According to ML-r2SCAN+rVV10, the (10-12) surface of NiCdIn (P63mc) has a specific surface energy of 1.11 J/m2.

According to ML-HSE06+SOC, a Hg₀.₆₂₅Zn₀.₃₇₅Se₀.₁₂₅Te₀.₈₇₅/Hg₀.₆₂₅Mg₀.₃₇₅S₀.₃₇₅Te₀.₆₂₅ heterostructure grown on Zn₀.₄₃₇₅Cd₀.₅₆₂₅Te(001) (remark: this method failed a lab check) has a valence band offset Ev(Hg₀.₆₂₅Zn₀.₃₇₅Se₀.₁₂₅Te₀.₈₇₅) − Ev(Hg₀.₆₂₅Mg₀.₃₇₅S₀.₃₇₅Te₀.₆₂₅) of 0.36 eV.

At the ML-r2SCAN+rVV10 level, SiNi₂HgTe₅ (Pna2₁) shows a r2SCAN-BTE orientationally averaged lattice thermal conductivity at room temperature in the isotopically pure limit of 0.88 W m⁻¹ K⁻¹.

At the ML-r2SCAN with hybrid band edges level, amorphous Ho1O1.71Mg0.19 on GaN (remark: a learned potential made the glass; this method failed a lab check; 4f levels left out) shows an electron tunneling barrier of 1.29 eV.

At the ML-r2SCAN level, RhAs on InAs(001) shows an interfacial energy σ of 0.79 J/m2.

At the ML-HSE06, on the structure from r2SCAN level, Hg₃GeO₄ (P1) shows an electronic contribution to the relative permittivity at the HSE06 level of 4.65.

At the ML-RPBE level, the (001) facet of Hf₅GeO₄ (I4/m) shows a DFT-RPBE NH₂ adsorption energy of -0.91 eV.

According to ML-r2SCAN, the gadolinium scandium oxide GdScO₂ (R3̄m) (remark: without LO-TO splitting) has a top zone-centre optical mode of 540 1/cm.

According to ML-HSE06, the (001) surface of K2PbO2 (P-1) (from the bulk band edges) has an ionization potential (IP) of 3.67 eV.

At the ML-HSE06 level, YZr16SbAsO34 (P1) shows an estimated electronic band gap of 2.08 eV.

According to ML-rev-vdW-DF2, the zirconium vanadium selenide ZrV₂Se₁₅ (I4̄m2) has a formation enthalpy of -0.42 eV atom⁻¹.

According to ML-r2SCAN+rVV10, the (110) surface of LiSrIn2Br5 (Cmc21) (from the bulk band edges) has an ionization potential (IP) of 5.53 eV.

According to ML-r2SCAN+rVV10 with HSE06 band edges, a cubic Pt(110) contact to tetragonal SnO₂(101) (remark: this method failed a lab check) has a barrier height ΦBn of 0.49 eV.

According to ML-r2SCAN with HSE06 band edges, the Tl–c-BN(001) interface (remark: this method failed a lab check) has a barrier height ΦBn of 2.99 eV.

At the ML-r2SCAN+rVV10 level, amorphous tin gallium zinc oxide (Ga/(Sn+Ga+Zn) = 0.3, Zn/(Sn+Ga+Zn) = 0.15) (remark: a learned potential made the glass) shows a dens. of 6.17 g/cm^3.

According to ML-r2SCAN, OsRe7As4 (P1) has a bulk modulus of 208 GPa.